Properties predicted by machine learning for possibly hypothetical materials (not calculations)

According to ML-r2SCAN, Ca₇₂P₁₂Cu₁₂Si₄ amorphous alloy (remark: a learned potential made the glass; the modulus is about 15% above a fully relaxed glass's) has a Young's modulus of 26.0 GPa.